Estimates, from a fitted model

# ML-estimated band gap [eV]; ML-estimated Debye temperature [K]; ML-estimated bulk modulus K [GPa]
Zn9W6N14 1.1, 438, 210
BaMg12CoTe3S11 2.5, 321, 53
MgCo6S2O16 2.1, 475, 100
Rb1.8Cs0.2WBr6 1.4, 118, 13
Cu2WS3.8Se0.2 2.1, 218, 24
Na0.8Li0.2GaTe2 1.4, 164, 24
Ho1.97Sc0.03O3 5.4, 393, 150
AgGa0.7In0.3S2 2.4, 237, 60
Ta0.24Nb0.56CoSb 0.51, 350, 150
EuSc2Te4 0.76, 201, 45
Ge0.5Sn2.5N4 (Fd-3m) 1.8, 529, 190
Zn0.14Cd0.86S 2.5, 228, 62
Na3Dy3Sn4Bi6S19 1.2, 224, 45
Na1.4Ag0.6ZnSe2 2.3, 210, 34
RuGe2 0.36, 444, 170
Hg0.09Sn2.91N4 1.7, 455, 170
Cd0.4Ca0.6O 3.8, 472, 120
InAs0.36P0.64 1.0, 278, 64
Y2Se2S 2.4, 270, 64
Eu2Hf3Se3S6 1.2, 217, 55
GeS0.4Se0.6 1.3, 236, 38
Ba2Cu3Sb2S9O23 2.5, 288, 35
S0.97Se0.03 (Pnnm) 2.6, 183, 9
LaGa0.5Gd0.5O3 5.2, 397, 140